Estimates for ideal, clean interfaces

[surrogate r2SCAN+rVV10] TaRu(110) [P4/mmm]/TiH2(112) [I4/mmm] junction: work of separation = 3.07 J/m²
[surrogate r2SCAN+rVV10] LaRu2(100) [Fd-3m]/CaGeN2(001) [I-42d] junction (remark: this method failed a lab check: work of separation): work of separation = 2.97 J/m²
[surrogate r2SCAN+rVV10] Mg(0001) [P6_3/mmc]/Ta2B(101) [I4/mcm] junction: work of separation = 2.49 J/m²
[surrogate r2SCAN+rVV10] Ag2BaSnSe4(001) [I222]/K3OI(100) [Pm-3m] junction: work of separation = 0.82 J/m²
[surrogate r2SCAN+rVV10] Nb3Pt(110) [Pm-3n]/CdP2(100) [Pna2_1] junction (remark: this method failed a lab check: work of separation): work of separation = 2.37 J/m²
[surrogate r2SCAN+rVV10] Ti3Al(0001) [P6_3/mmc]/ZrO2(111) [Fm-3m] junction (remark: this method failed a lab check: work of separation): work of separation = 2.3 J/m²
[surrogate r2SCAN+rVV10] Pm-3n Nb3Sn(111) on P-3m1 BaMg2Sb2(0001) (remark: this method failed a lab check: work of separation): work of separation = 1.79 J/m²
[surrogate r2SCAN+rVV10] Cu2SnTe3(010) [Imm2]/AgScSe2(10-10) [P-3m1] junction (remark: this method failed a lab check: work of separation): work of separation = 0.33 J/m²
[surrogate r2SCAN+rVV10] TiSi2(001) [Cmcm]/Al(100) [Fm-3m] junction: work of separation = 2.38 J/m²
[surrogate r2SCAN+rVV10] P4mm BaTiO3(110) on R-3m CuAlO2(01-12): work of separation = 0.89 J/m²
[surrogate r2SCAN+rVV10] SrMg2As2(0001) [P-3m1]/InAs(111)A [F-43m] junction: work of separation = 0.91 J/m²
[surrogate r2SCAN+rVV10] MnSe(100) [Fm-3m]/BaO2(001) [I4/mmm] junction: work of separation = 1.05 J/m²
[surrogate r2SCAN+rVV10] Bi(0001) [R-3m]/Tc(0001) [P6_3/mmc] junction: work of separation = 1.45 J/m²
[surrogate r2SCAN+rVV10] MgI2(0001) [P-3m1]/BeTe(111)B [F-43m] junction: work of separation = 0.17 J/m²
[surrogate r2SCAN+rVV10] BaTiO3(110) [P4mm]/Na2HgO2(110) [I4/mmm] junction: work of separation = 0.77 J/m²
[surrogate r2SCAN+rVV10] PdHg(101) [P4/mmm]/Ti3Ge(110) [I-4] junction: work of separation = 2.6 J/m²
[surrogate r2SCAN+rVV10] Mo3Ge(111) [Pm-3n]/RhTe(10-11) [P6_3/mmc] junction: work of separation = 3.62 J/m²
[surrogate r2SCAN+rVV10] Bi(0001) [R-3m]/W2B(101) [I4/mcm] junction: work of separation = 2.06 J/m²
[surrogate r2SCAN+rVV10] Pd2Ge(10-10) [P-62m]/In2Se3(10-10) [P6_1] junction (remark: this method failed a lab check: work of separation): work of separation = 1.37 J/m²
[surrogate r2SCAN+rVV10] Pt(110) [Fm-3m]/MgGeP2(100) [I-42d] junction (remark: this method failed a lab check: work of separation): work of separation = 3.47 J/m²
[surrogate r2SCAN+rVV10] La(111)/TaN-terminated ε-TaN-structured TaN(0001) interface (remark: this method has passed no lab check, and failed one on pairs that react): work of separation = 3.45 J/m²
[surrogate r2SCAN+rVV10] Sm2O2Se(01-11) [P-3m1]/NaErS2(10-14) [R-3m] junction: work of separation = 0.97 J/m²
[surrogate r2SCAN+rVV10] PdTe(10-11) [P6_3/mmc]/IrSi(101) [Pnma] junction: work of separation = 2.04 J/m²
[surrogate r2SCAN+rVV10] YNi2(111) [Fd-3m]/CaSb2O6(11-20) [P-31m] junction (remark: this method failed a lab check: work of separation): work of separation = 4.23 J/m²
[surrogate r2SCAN+rVV10] Fm-3m NiSi2(111) on Pc Ag2ZnSiS4(010) (remark: this method failed a lab check: work of separation): work of separation = 1.04 J/m²
[surrogate r2SCAN+rVV10] LaRu2(111) [Fd-3m]/LaSb(100) [Fm-3m] junction: work of separation = 1.5 J/m²
[surrogate r2SCAN+rVV10] Al(001)/WO3(010) interface (remark: this method failed a lab check: a work of adhesion's change between two substrates): work of separation = 1.6 J/m²
[surrogate r2SCAN+rVV10] Ce2N2Se(01-11) [P-3m1]/Ag2SO4(011) [Fddd] junction: work of separation = 1.18 J/m²
[surrogate r2SCAN+rVV10] TiO2(101) [I4_1/amd]/RbLuSe2(0001) [R-3m] junction: work of separation = 0.36 J/m²
[surrogate r2SCAN+rVV10] P63/mmc Mg(0001) on Pnma NiGe(001): work of separation = 1.98 J/m²
[surrogate r2SCAN+rVV10] LaRh(010) [Cmcm]/V(100) [Im-3m] junction: work of separation = 2.48 J/m²
[surrogate r2SCAN+rVV10] Ni2In3(01-11) [P-3m1]/In(110) [I4/mmm] junction: work of separation = 1.67 J/m²